Estimated by a model fitted to DFT

wurtzite GaN, Cr in an interstitial position next to Mn replacing Ga (Cr(i)–Mn(Ga)) by ML-predicted DFT-HSE06 → association energy for n-type limit, EF = Ec (energy cost of separating the pair) 1.08 eV
4H-SiC [P63mc], Mg on Si's site next to Te on Si's site by surrogate DFT-HSE06 (remark: shallow levels aren't counted) → (0/1-) CTL above the VBM 3 eV
wurtzite AlN [P63mc], Sn on Al's site next to interstitial C by ML-DFT-HSE06 (remark: shallow levels aren't counted) → (1-/3-) CTL above the VBM 5.28 eV
alpha-quartz SiO2 [No. 154], Na in an interstitial position next to H in an interstitial position (Na(i)–H(i)) by estimated DFT-HSE06 → association energy for H(i)• + Na(i)• → (H(i)-Na(i))•• (energy cost of separating the pair) -1.13 eV
zinc-blende Si0.5Ge0.5 [No. 216], vacant Ge site next to Be replacing Ge (VGe–BeGe), chemically ordered alloy by ML-estimated DFT-HSE06 (remark: shallow levels aren't counted) → (2-/3-) CTL above the VBM 0.98 eV
anatase TiO2 [No. 141], F in an interstitial position next to Be replacing Ti (F(i)–Be(Ti)) by surrogate DFT-HSE06 (remark: shallow levels aren't counted) → (0/1-) CTL above the VBM 1.23 eV
monoclinic ZrO2 [No. 14], vanadium in an interstitial position next to Ge replacing Zr by surrogate DFT-HSE06 (remark: shallow levels aren't counted) → (3+/2+) CTL above the VBM 2.39 eV
hexagonal La2O3, vacancy-mediated Na diffusion on the La sublattice, 5- charge state by ML-DFT-r2SCAN → migration barrier 1.64 eV
diamond cubic Si, Be in an interstitial position next to Ag at a substitutional site (Be(i)–Ag(Si)) by estimated DFT-HSE06 → association energy for Ag(Si)× + Be(i)× → (Ag(Si)-Be(i))× (energy cost of separating the pair) 1.58 eV
tetragonal SrTiO3 [No. 140], Si replacing Sr next to La replacing Sr (SiSr–LaSr) by estimated DFT-HSE06 → association energy for EF = Ev + Eg/2 (energy cost of separating the pair) -0.03 eV
zinc-blende GaP [F-43m], vacancy of P next to interstitial Be by surrogate DFT-HSE06 (remark: shallow levels aren't counted) → (1+/1-) CTL above the VBM 1.32 eV
2H-MoS2 [No. 194], Nb replacing Mo next to B replacing Mo (NbMo–BMo) by ML-estimated DFT-HSE06 (remark: shallow levels aren't counted) → (0/1-) CTL above the VBM 0.19 eV
sphalerite ZnTe, C in an interstitial position next to Al replacing Zn (C(i)–Al(Zn)) by ML-predicted DFT-HSE06 → association energy for n-type limit, EF = Ec (energy cost of separating the pair) 1.19 eV
InGaZnO4 [P2/m], Li on Zn's site next to Zr on In's site, an ordered alloy by estimated DFT-HSE06 → association energy for Li(Zn)′ + Zr(In)• → (Li(Zn)-Zr(In))× (energy cost of separating the pair) 0.43 eV
beta-Ga2O3 [C2/m], C on O's site next to interstitial Cu by ML-DFT-HSE06 → association energy for C(O)× + Cu(i)•• → (C(O)-Cu(i))•• (energy cost of separating the pair) 0.7 eV
rhombohedral LaAlO3, Hf replacing La next to Ca replacing La (HfLa–CaLa) by estimated DFT-HSE06 → association energy for neutral pair from neutral constituents (energy cost of separating the pair) 4.84 eV
wurtzite ZnO, interstitial Pd diffusion, 2+ charge state by ML-estimated DFT-r2SCAN → migration barrier 0.98 eV
o-HfO2 [No. 29], Ni in an interstitial position next to Zr replacing Hf (Ni(i)–Zr(Hf)) by surrogate DFT-HSE06 (remark: shallow levels aren't counted) → (2+/1+) CTL above the VBM 2.36 eV
cubic In2O3, Hf replacing In next to C replacing In (HfIn–CIn) by ML-estimated DFT-HSE06 → association energy for C(In)• + Hf(In)• + e⁻ → (C(In)-Hf(In))• (energy cost of separating the pair) 0.18 eV
cubic BAs [F-43m], Nb on B's site next to interstitial Cr by estimated DFT-HSE06 (remark: shallow levels aren't counted) → (1+/0) CTL above the VBM 1.16 eV
zinc-blende GaSb, interstitial Zr diffusion, 1+ charge state by ML-DFT-HSE06 → migration barrier 1.79 eV
zinc-blende GaAs, F in an interstitial position next to Te replacing As (F(i)–Te(As)) by ML-predicted DFT-HSE06 → association energy for EF = Ev + Eg/2 (energy cost of separating the pair) 0.44 eV
alpha-Al2O3, Mo replacing Al next to Hf replacing Al (MoAl–HfAl) by surrogate DFT-HSE06 → association energy for neutral pair from neutral constituents (energy cost of separating the pair) 1.91 eV
wurtzite BeO [P63mc], Mg on Be's site next to Sc on Be's site by ML-DFT-HSE06 → association energy for Mg(Be)× + Sc(Be)• → (Mg(Be)-Sc(Be))• (energy cost of separating the pair) 0.02 eV
CaF2 [Fm-3m], Li on Ca's site next to Mn on Ca's site by estimated DFT-HSE06 → association energy for Li(Ca)× + Mn(Ca)•• → (Li(Ca)-Mn(Ca))•• (energy cost of separating the pair) 0.43 eV
hafnon (HfSiO4), Si-on-Hf antisite defect next to As replacing O (SiHf–AsO) by surrogate DFT-HSE06 (remark: shallow levels aren't counted) → (3+/1+) CTL above the VBM 2.21 eV
HfZrO4 [Pc], Sr on Hf's site next to a vacancy of Hf, an ordered alloy by surrogate DFT-HSE06 → association energy for neutral pair from neutral constituents (energy cost of separating the pair) 1.74 eV
Ge-I, Mg at a substitutional site next to As at a substitutional site (MgGe–AsGe) by surrogate DFT-HSE06 → association energy for EF = Ev + Eg/2 (energy cost of separating the pair) 1.02 eV
rhombohedral LiTaO3, vacancy-mediated As diffusion on the O sublattice, 1- charge state by surrogate DFT-r2SCAN → migration barrier 3.4 eV
rock-salt MgO, interstitial Au diffusion, 3+ charge state by ML-estimated DFT-r2SCAN → migration barrier 1.65 eV
2H-WSe2 [No. 194], Mo replacing W next to K replacing W (MoW–KW) by surrogate DFT-HSE06 → association energy for p-type limit, EF = Ev (energy cost of separating the pair) 0.1 eV
Y3Al5O12 [Ia-3d], Sb migration by the interstitial mechanism, garnet, charge +3 by ML-predicted DFT-r2SCAN → migration barrier 1.37 eV